Q: What does ML-r2SCAN give for the MgGa2GeN4(101) surface (space group I-42m, No. 121)?
A: The ionization potential is 5.03 eV.

Q: What does ML-r2SCAN on a learned potential's paths give for Pt_i diffusion in LaPt2Si (space group Pnma, No. 62) (path: the easiest)?
A: The barrier height for migration is 0.45 eV.

Q: What does ML-r2SCAN+rVV10 give for Fm-3m BaTe (100)/I-42d CuGaSe2 (110) (remark: this method failed a lab check)?
A: The interfacial work of separation is 0.37 J m⁻².

Q: What does ML-r2SCAN give for CoZn22Au4 (space group F-43m, No. 216)?
A: The estimated band-gap energy is 0.00 eV.

Q: What does ML-r2SCAN+rVV10 with HSE06 band edges give for monolayer ZrS3 supported on Ag (111) (remark: this method failed a lab check)?
A: The Schottky barrier to the conduction band is 0.04 eV.

Q: What does ML-r2SCAN+U give for K2Cu3Si5O14 (space group P-1)?
A: The estimated band-gap energy is 2.53 eV.

Task: estimate the ML-r2SCAN result for Y4CTe2Se (space group P2/m, No. 10).
Answer: plasma frequency 2.71 eV

Task: estimate the ML-r2SCAN+U+rVV10 result for Cs2MoBr5Cl (space group Fmm2).
Answer: effective mass of electrons 2.21 mₑ

Q: What does ML-r2SCAN+rVV10 give for the As_Ni + Ni_As antisite pair in Ni7SbAs2 (space group I4/mmm, No. 139) (charge: 0)?
A: The defect formation energy E_form of a closely spaced antisite pair is 2.50 eV.

Task: estimate the ML-r2SCAN result for orthorhombic perovskite CaRuO3.
Answer: average linear thermal expansivity at T = 300 K 7.8 10⁻⁶/K

Q: What does ML-r2SCAN+rVV10 give for ZnBr2 (space group P-3m1, No. 164)?
A: The shear modulus μ is 12.9 GPa.

Task: estimate the ML-r2SCAN result for a-Si0.81Al0.16Ti0.03O1.303N0.411 (remark: a learned potential made the glass).
Answer: formation energy per atom -2.42 eV per atom

Q: What does ML-r2SCAN+rVV10 with HSE06 band edges give for monolayer PtSe2 on CoSi2(111) (remark: this method failed a lab check)?
A: The Schottky barrier to the conduction band is 0.89 eV.

Q: What does an ML model of a learned potential give for amorphous Si22Ge13S65?
A: The density is 1.89 g/cm³.

Q: What does ML-r2SCAN give for AlH13C7N4O9 (space group C2/m) (temperature: 300)?
A: The Tr(κ_L)/3 of the isotopically pure material at 300 K (BTE, r2SCAN functional) is 2.19 W/m·K.

Task: estimate the ML-r2SCAN+rVV10 result for RuRh3In4 (space group Im-3m, No. 229).
Answer: shear modulus μ 84 GPa

Task: estimate the ML-r2SCAN result for the TiPt(110) surface (space group Cmcm, No. 63).
Answer: work function φ 4.30 eV

Q: What does ML-HSE06 + spin-orbit coupling give for InAsP (43.75% P)/InAlP (56.25% In), (001) orientation, at the in-plane lattice constant of InP (remark: this method failed a lab check)?
A: The conduction band discontinuity ΔE_c (positive if higher in In0.5625Al0.4375P) is 0.66 eV.

Q: What does ML-r2SCAN+rVV10 give for Cmcm ZrSi2 (010)/Fm-3m NbC (100) (remark: this method failed a lab check)?
A: The interfacial work of separation is 2.53 J m⁻².

Q: What does ML-HSE06 give for Ac4NiMn3O12 (space group I41/a, No. 88)?
A: The estimated band-gap energy is 0.00 eV.

Task: estimate the ML-r2SCAN result for amorphous Al57Hf40Ti3 oxide (remark: a learned potential made the glass).
Answer: formation energy per atom -3.12 eV per atom

Task: estimate the ML-r2SCAN result for Cr2Ga4GeMo6C3 (space group P63/mmc).
Answer: K_0 184 GPa

Q: What does ML-r2SCAN give for LuZr on amorphous Al2O3 (remark: a learned potential made the glass)?
A: The unrelaxed W_ad is 3.88 J m⁻².

Q: What does ML-r2SCAN give for the GdInO3(100) surface (space group Pnma, No. 62)?
A: The surface energy is 1.28 J m⁻².